Machine-learning estimates, not calculations

| Compound | Theory | Remark | Work of separation [J/m²] |
|---|---|---|---|
| Rh2P(110) on top of Cr(110) | estimated r2SCAN+rVV10 | - | 4.2 |
| ScSe(100) on top of SnS2(0001) | estimated r2SCAN+rVV10 | this method failed a lab check: work of separation | 1.4 |